Estimates, from a fitted model

Input parameters for KP₃PbO₉ (P2₁/c, no. 14): ML-estimated volume per atom = 14.4 Å³